| formula | space group | system | functional | remark | result |
|---|---|---|---|---|---|
| RhBi on InGaP2(001) | - | - | ML-r2SCAN with HSE06 band edges | this method failed a lab check | n-SBH 0.94 eV |
| CaGd2Ta2O9 | I4/mmm, No. 139 | (1 0 5) surface | ML-r2SCAN meta-GGA | - | IP 6.46 eV |
| amorphous Sb45Ge11S34Se10 | - | - | ML-r2SCAN+rVV10 | a learned potential made the glass | formation energy relative to the pure elements -0.10 eV per atom |
| Pb5Bi21AgThTe20Se4S4 | Cm, No. 8 | (0 0 1) surface | ML-RPBE | - | H adsorption energy (RPBE) 0.27 eV |
| BaTlCuI4 | Pnma, No. 62 | - | ML-r2SCAN meta-GGA | - | ΔH_f -1.15 eV per atom |
| hafnium metal (Hf) | Im-3m, No. 229 | isolated Si solute atom | ML-r2SCAN meta-GGA | - | E_sol relative to the pure solute element -0.58 eV |
| wolfram (W) | Pm-3n, No. 223 | isolated Pd solute atom | ML-r2SCAN meta-GGA | - | E_sol relative to the pure solute element 0.66 eV |
| Y2RuGa2 | C2/m, No. 12 | - | ML-r2SCAN meta-GGA | - | bulk modulus K 87 GPa |